{"formula": "fcc Cu(100) on monoclinic La2SiO5(010)", "xc": "ML-r2SCAN+rVV10 with HSE06 band edges", "remark": "this method failed a lab check", "n-type SBH [eV]": 2.5}
{"formula": "hexagonal Zr(0001) on GaSe(0001) [P6_3/mmc]", "xc": "ML-r2SCAN+rVV10 with HSE06 band edges", "remark": "this method failed a lab check", "n-type SBH [eV]": 1.3}